# Properties predicted by machine learning for materials that may not exist (not simulated directly)

compound & space group & theory & formation energy per atom [eV atom⁻¹] \\
\hline
Cr$_9$Ca$_3$S$_{16}$ & R3m, No. 160 & ML-r²SCAN & -1.27 \\
Bi$_4$LaK$_5$Te$_{10}$ & C2/m, No. 12 & ML-r²SCAN & -0.94 \\